Machine-learning estimates, not calculations

cubic CoO(100) grown on orthorhombic CaB2O4(001)
functional: ML-estimated r2SCAN+rVV10
work of separation: 0.67 J/m²

cubic SnF3(100) grown on tetragonal CdSiAs2(101)
functional: ML-estimated r2SCAN+rVV10
work of separation: 0.47 J/m²